Formula, Symmetry, Case, Theory, Remark, Result
Ni2HoAg, Fm-3m, (331) surface, ML-DFT (r2SCAN), -, work function 3.6 eV
Sc3NiAu3, C2/m, "Ni_Au + Au_Ni antisite pair, charge: 0", ML-DFT (r2SCAN), -, energy to exchange two nearby atoms 0.2 eV
"melt-quenched amorphous Ta2O5-HfO2-Nb2O5 (41.3 mol% HfO2 and 4.8 mol% Nb2O5, balance Ta2O5)", -, -, ML-DFT (r2SCAN), a learned potential made the glass, static dielectric constant 18
CaMg2As2, P-3m1, Li on Ca's site, ML-hybrid DFT (HSE06), further charges may be stable, transition level above valence band (0/-1) 0.0 eV
BaTa/a-SiO2, -, -, ML-DFT (r2SCAN), a learned potential made the glass; this method failed a lab check, effective work function 2.8 eV
SrPr4Mn3Mo6O20, R-3m, "(0001) surface, from the bulk band edges", ML-hybrid DFT (HSE06), 4f levels left out, ionization potential 3.7 eV
"melt-quenched amorphous Sc2O3-CaO-SiO2-B2O3 (28.8 mol% CaO, 27.3 mol% SiO2 and 2.9 mol% B2O3, balance Sc2O3)", -, -, ML-DFT (r2SCAN), a learned potential made the glass, static dielectric constant 14
Ta4Nb5Zn2Co8W2, P-3m1, -, ML-DFT (r2SCAN), -, plasma frequency 2.1 eV